Surrogate-model predictions for materials that may not exist (not first-principles results).

Compound; Space group; Method; Interband ε2 at 1.5 eV
Hf2Mg10Nb2Al3Ag6; P6/mmm; ML-r2SCAN; 29.2